# Machine-learning estimates for possibly hypothetical materials (not calculations)

Compound; Space group; Method; Remark; Estimated band gap [eV]
Er8Os5Ni3; Pmm2; ML-r²SCAN; 4f levels left out; 0.0